# Surrogate-model predictions for possibly hypothetical materials (not first-principles results)

Calculations on a-Ga–Te–Se (20 at.% Ga, 16 at.% Te and 64 at.% Se) with ML-HSE06 hybrid DFT (remark: a learned potential made the glass) yield a predicted energy gap excluding band tails of 1.59 eV.